## Na5Mn3As2O10 [P1]
ML-r2SCAN+U results
remark: without LO-TO splitting
highest-frequency Γ mode without LO–TO splitting: 779 cm-1

## CaGeN₂ [R3̄m]
ML-r2SCANh results
remark: without LO-TO splitting
highest-frequency Γ mode without LO–TO splitting: 663 cm-1